# Approximate values from a learned model for real and hypothetical materials (not first-principles results)

ML-r²SCAN+rVV10 with HSE06 band edges run on Ia-3 Gd2O3(110) on Cmc21 ZrGeTe4(010) (remark: 4f levels left out) finished: valence offset (film less substrate) = -2.03 eV
ML-r²SCAN+rVV10 with HSE06 band edges run on tetragonal CaHCl(001) on a hexagonal Si3N4(10-10) substrate, lattice match 2 finished: valence offset (film less substrate) = -0.77 eV
ML-r²SCAN+rVV10 with HSE06 band edges run on Fm-3m HoN(100) on P42/mnm MgF2(100) (remark: 4f levels left out) finished: valence offset (film less substrate) = 7.04 eV
ML-r²SCAN+rVV10 with HSE06 band edges run on R-3m CuAlO2(01-12) on P21/m HfSe3(001) finished: valence offset (film less substrate) = -0.32 eV
ML-r²SCAN+rVV10 with HSE06 band edges run on SiC(100) [F-43m] on a cubic InSb(110) substrate finished: valence offset (film less substrate) = -1.42 eV
ML-r²SCAN+rVV10 with HSE06 band edges run on I41/amd GdVO4(100) on P63/mmc InSe(0001) (remark: 4f levels left out) finished: valence offset (film less substrate) = -2.86 eV
ML-r²SCAN+rVV10 with HSE06 band edges run on P212121 BaSiO3(001) on Pm-3m BaSnO3(100), fit 3 finished: valence offset (film less substrate) = -0.50 eV
ML-r²SCAN+rVV10 with HSE06 band edges run on orthorhombic Ta3N5(001) on a trigonal CaMg2As2(0001) substrate finished: valence offset (film less substrate) = -1.43 eV
ML-r²SCAN+rVV10 with HSE06 band edges run on GaSe(0001) [P6_3/mmc] on an orthorhombic Zn2SnO4(101) [spinel (111)] substrate finished: valence offset (film less substrate) = 0.19 eV
ML-r²SCAN+rVV10 with HSE06 band edges run on P-3m1 CaMg2N2(0001) on P3121 BaZnO2(01-12) finished: valence offset (film less substrate) = 1.85 eV
ML-r²SCAN+rVV10 with HSE06 band edges run on hexagonal BN(0001) on a zircon-type HfSiO4(110) substrate, lattice match 2 finished: valence offset (film less substrate) = 3.05 eV
ML-r²SCAN+rVV10 with HSE06 band edges run on Fm-3m AgCl(100) on P4mm PbTiO3(100) finished: valence offset (film less substrate) = 0.34 eV